ML estimates for known or invented materials

When the V(O) defect in scandium pyrogermanate (Sc2Ge2O7) [P4_12_12] is calculated with ML-r2SCAN with HSE06 band edges (remark: further charges may be stable), the trap level E_t − E_v (0/+1) is 2.64 eV.

When Cl on S's site in Ag3NbS4 [Pmn21] is calculated with ML-r2SCAN with HSE06 band edges (remark: further charges may be stable), the trap level E_t − E_v (0/+1) is 1.40 eV.

We ran ML-DD-RSH-CAM on the Cl(O) defect in KC3O4N3 [C2/m] (remark: further charges may be stable) and found that its trap level E_t − E_v (0/+1) is 0.78 eV.

When the Pd(Sr) defect in GaScSr2S5 [Cmc2_1] is calculated with ML-HSE (remark: further charges may be stable), the trap level E_t − E_v (0/+1) is 0.47 eV.

We ran ML-r2SCAN with HSE06 band edges on the Nb(Mg) defect in Nb3Mg2Ca4N9 [P2_1] (remark: further charges may be stable) and found that its trap level E_t − E_v (0/+1) is 2.95 eV.

We ran ML-r2SCAN with HSE06 band edges on the V(Cl) defect in InKCl4 [Pnma] (remark: further charges may be stable) and found that its trap level E_t − E_v (0/+1) is 3.44 eV.

We ran ML-r2SCAN with HSE06 band edges on the Ba(Sr) defect in SrBa2TeO6 [R-3] (remark: further charges may be stable) and found that its trap level E_t − E_v (0/+1) is 0.85 eV.

We ran ML-r2SCAN+rVV10 with HSE06 band edges on the Ca(K) defect in K3BAs2 [C2/c] (remark: further charges may be stable) and found that its trap level E_t − E_v (0/+1) is 1.83 eV.

We ran ML-HSE on a vanadium-on-S substitution in gallium(II) sulfide (GaS) [P6_3/mmc] (remark: further charges may be stable) and found that its trap level E_t − E_v (0/+1) is 0.54 eV.

When the H(i) defect in anosovite-type tantalum(V) nitride is calculated with ML-HSE (remark: further charges may be stable), the trap level E_t − E_v (0/+1) is 2.29 eV.

When the Se(As) defect in aluminum arsenide (AlAs) [F-43m] is calculated with ML-DD-RSH-CAM (remark: further charges may be stable), the trap level E_t − E_v (0/+1) is 2.25 eV.

When the Mg(Cu) defect in CdCuAgSiS4 [I-4] is calculated with ML-r2SCAN with HSE06 band edges (remark: further charges may be stable), the trap level E_t − E_v (0/+1) is 2.09 eV.

When the F(S) defect in AgYS2 [Imma] is calculated with ML-HSE (remark: further charges may be stable), the trap level E_t − E_v (0/+1) is 2.02 eV.

When the As(In) defect in In5As3S3 [Pmm2] is calculated with ML-r2SCAN with HSE06 band edges (remark: further charges may be stable), the trap level E_t − E_v (0/+1) is 0.72 eV.

We ran ML-DD-RSH-CAM on the N(i) defect in VCd2N3 [Cmce] (remark: further charges may be stable) and found that its trap level E_t − E_v (0/+1) is 1.16 eV.

We ran ML-r2SCAN+rVV10 with HSE06 band edges on the Br(Se) defect in ordered Sn0.75Ge0.25Se [Pm] (remark: further charges may be stable) and found that its trap level E_t − E_v (0/+1) is 0.96 eV.

When the V(As) defect in Ga4HgAs4Te [R3m] is calculated with ML-DD-RSH-CAM (remark: further charges may be stable), the trap level E_t − E_v (0/+1) is 0.43 eV.

When the As(S) defect in boron disulfide (BS2) [P2_1/c] is calculated with ML-HSE (remark: further charges may be stable), the trap level E_t − E_v (0/+1) is 0.49 eV.

When the O(Se) defect in TeSe [P1] is calculated with ML-HSE (remark: further charges may be stable), the trap level E_t − E_v (0/+1) is 0.17 eV.

We ran ML-r2SCAN with HSE06 band edges on the V(S) defect in ordered Hf0.25Zr0.75S2 [P1] (remark: further charges may be stable) and found that its trap level E_t − E_v (0/+1) is 1.68 eV.

When interstitial Sc in ScTaO4 [P2/c] is calculated with ML-HSE (remark: further charges may be stable), the trap level E_t − E_v (0/+1) is 5.00 eV.

We ran ML-HSE on the Cl(O) defect in ordered Hf0.5Ti0.5O2 [I4_1/a] (remark: further charges may be stable) and found that its trap level E_t − E_v (0/+1) is 3.80 eV.

We ran ML-HSE on the F(O) defect in ScBiO4 [Cmmm] (remark: further charges may be stable) and found that its trap level E_t − E_v (0/+1) is 1.69 eV.

We ran ML-DD-RSH-CAM on the Cu(Mg) defect in MgSO4·H2O [C2/c] (remark: further charges may be stable) and found that its trap level E_t − E_v (0/+1) is 1.97 eV.

When the Se(i) defect in Cd2BeSe3 [Cc] is calculated with ML-r2SCAN+rVV10 with HSE06 band edges (remark: further charges may be stable), the trap level E_t − E_v (0/+1) is 0.41 eV.

When the N(i) defect in C11H17NO [C2] is calculated with ML-r2SCAN with HSE06 band edges (remark: further charges may be stable), the trap level E_t − E_v (0/+1) is 1.07 eV.

When the H(i) defect in CuGaMn2SiS6 [I-4] is calculated with ML-HSE (remark: further charges may be stable), the trap level E_t − E_v (0/+1) is 1.52 eV.

We ran ML-r2SCAN+rVV10 with HSE06 band edges on the Mn(Ga) defect in Ga4Mg2AsS10 [C2/m] (remark: further charges may be stable) and found that its trap level E_t − E_v (0/+1) is 0.48 eV.

We ran ML-r2SCAN with HSE06 band edges on Pd on U's site in MnUO4 [Imma] (remark: further charges may be stable) and found that its trap level E_t − E_v (0/+1) is 0.43 eV.

When the Al(Zn) defect in ZnRb2H4 [Pnma] is calculated with ML-r2SCAN with HSE06 band edges (remark: further charges may be stable), the trap level E_t − E_v (0/+1) is 4.09 eV.

When the Li(i) defect in beta-bismuth oxide is calculated with ML-HSE (remark: further charges may be stable), the trap level E_t − E_v (0/+1) is 2.69 eV.

We ran ML-r2SCAN with HSE06 band edges on the V(O) defect in Ca2YSi2O6F3 [Pbcn] (remark: further charges may be stable) and found that its trap level E_t − E_v (0/+1) is 3.46 eV.